A fitted model's guesses (not calculations).

ML-r2SCAN+rVV10 gives melt-quenched amorphous Se58Ga29Si13 (remark: a learned potential made the glass) a formation energy relative to the pure elements of -0.5 eV atom⁻¹.
ML-DFT-r2SCAN gives a-Fe71Nb13Si10Ta6 (remark: a learned potential made the glass) a formation energy relative to the pure elements of 0.0 eV atom⁻¹.
ML-r2SCAN+rVV10 predicts that melt-quenched amorphous Se73Ti15Si12 (remark: a learned potential made the glass) has a formation energy relative to the pure elements of -0.5 eV atom⁻¹.
ML-r2SCAN+rVV10 predicts that melt-quenched amorphous SiO2-Al2O3-ZrO2 (molar ratio 71.4:19:9.5) (remark: a learned potential made the glass) has a formation energy relative to the pure elements of -3.1 eV atom⁻¹.
ML-DFT-r2SCAN predicts that amorphous Mo66Si14Nb20 (remark: a learned potential made the glass) has a formation energy relative to the pure elements of 0.1 eV atom⁻¹.
ML-r2SCAN+rVV10 predicts that melt-quenched amorphous ZrO2/SiO2-doped HfO2 (11 mol% ZrO2 and 10 mol% SiO2) (remark: a learned potential made the glass) has a formation energy relative to the pure elements of -3.6 eV atom⁻¹.
ML-r2SCAN+rVV10 predicts that melt-quenched amorphous ZnO-Ga2O3-SnO2-Al2O3 (molar ratio 58:15.4:23.7:3) (remark: a learned potential made the glass) has a formation energy relative to the pure elements of -1.8 eV atom⁻¹.
ML-r2SCAN+rVV10 predicts that amorphous Ta64P24Bi12 oxide (remark: a learned potential made the glass) has a formation energy relative to the pure elements of -2.7 eV atom⁻¹.
ML-r2SCAN+rVV10 predicts that melt-quenched amorphous Te43Se33Ge24 (remark: a learned potential made the glass) has a formation energy relative to the pure elements of 0.0 eV atom⁻¹.
ML-r2SCAN+rVV10 gives amorphous Te60Ba40 oxide (remark: a learned potential made the glass) a formation energy relative to the pure elements of -1.9 eV atom⁻¹.
ML-r2SCAN+rVV10 predicts that amorphous La79Ir21 oxide (remark: a learned potential made the glass) has a formation energy relative to the pure elements of -3.2 eV atom⁻¹.
ML-r2SCAN+rVV10 predicts that amorphous Al60P24Si16 oxide (remark: a learned potential made the glass) has a formation energy relative to the pure elements of -3.0 eV atom⁻¹.
ML-r2SCAN+rVV10 gives amorphous Nb54Ta36Zr10 oxide (remark: a learned potential made the glass) a formation energy relative to the pure elements of -3.0 eV atom⁻¹.
ML-DFT-r2SCAN gives a-Fe84B10C6 (remark: a learned potential made the glass) a formation energy relative to the pure elements of 0.1 eV atom⁻¹.
ML-r2SCAN+rVV10 predicts that melt-quenched amorphous SrO-doped GeO2 (7 mol% SrO) (remark: a learned potential made the glass) has a formation energy relative to the pure elements of -1.8 eV atom⁻¹.
ML-r2SCAN+rVV10 gives melt-quenched amorphous TiO2-Ta2O5-SiO2 (molar ratio 74.6:18.3:7.1) (remark: a learned potential made the glass) a formation energy relative to the pure elements of -3.2 eV atom⁻¹.
ML-r2SCAN+rVV10 gives melt-quenched amorphous SnO2-In2O3-ZnO-Al2O3 (molar ratio 55.2:14.1:22.1:8.6) (remark: a learned potential made the glass) a formation energy relative to the pure elements of -1.9 eV atom⁻¹.
ML-DFT-r2SCAN predicts that a-W67Mo33 (remark: a learned potential made the glass) has a formation energy relative to the pure elements of 0.4 eV atom⁻¹.
ML-r2SCAN+rVV10 gives melt-quenched amorphous N13Si87 (ρ = 2.244 g/cm³) (remark: a learned potential made the glass) a formation energy relative to the pure elements of 0.1 eV atom⁻¹.
ML-r2SCAN+rVV10 predicts that amorphous Ge24Sn7Ti40Se29 (remark: a learned potential made the glass) has a formation energy relative to the pure elements of -0.6 eV atom⁻¹.
ML-r2SCAN+rVV10 predicts that melt-quenched amorphous Te42Ge37Sb21 (remark: a learned potential made the glass) has a formation energy relative to the pure elements of 0.1 eV atom⁻¹.
ML-r2SCAN+rVV10 gives amorphous La71Al29 oxynitride with 50% N (remark: a learned potential made the glass) a formation energy relative to the pure elements of -2.4 eV atom⁻¹.
ML-r2SCAN+rVV10 predicts that amorphous Zr97Ir3 oxide (remark: a learned potential made the glass) has a formation energy relative to the pure elements of -3.6 eV atom⁻¹.
ML-r2SCAN+rVV10 predicts that melt-quenched amorphous Ge32Se27As21Te20 (remark: a learned potential made the glass) has a formation energy relative to the pure elements of 0.0 eV atom⁻¹.
ML-r2SCAN+rVV10 gives melt-quenched amorphous ZrO2-Y2O3-Al2O3 (molar ratio 75.8:11.8:12.4) (remark: a learned potential made the glass) a formation energy relative to the pure elements of -3.6 eV atom⁻¹.
ML-DFT-r2SCAN predicts that a-W65Zr16Si12Ti7 (remark: a learned potential made the glass) has a formation energy relative to the pure elements of 0.1 eV atom⁻¹.
ML-r2SCAN+rVV10 predicts that melt-quenched amorphous P2O5-Y2O3-ZrO2 (molar ratio 45:21.7:33.3) (remark: a learned potential made the glass) has a formation energy relative to the pure elements of -3.1 eV atom⁻¹.
ML-DFT-r2SCAN predicts that a-Mo76P24 (remark: a learned potential made the glass) has a formation energy relative to the pure elements of -0.1 eV atom⁻¹.
ML-r2SCAN+rVV10 predicts that melt-quenched amorphous Si0.74Ba0.15Al0.11O0.22N1.05 (remark: a learned potential made the glass) has a formation energy relative to the pure elements of -1.5 eV atom⁻¹.
ML-DFT-r2SCAN predicts that a-Ti69W18B13 (remark: a learned potential made the glass) has a formation energy relative to the pure elements of 0.0 eV atom⁻¹.
ML-r2SCAN+rVV10 predicts that melt-quenched amorphous Si0.48B0.3P0.22O0.84N0.75 (remark: a learned potential made the glass) has a formation energy relative to the pure elements of -1.8 eV atom⁻¹.
ML-r2SCAN+rVV10 predicts that melt-quenched amorphous As80Ag17Sb3 (remark: a learned potential made the glass) has a formation energy relative to the pure elements of 0.1 eV atom⁻¹.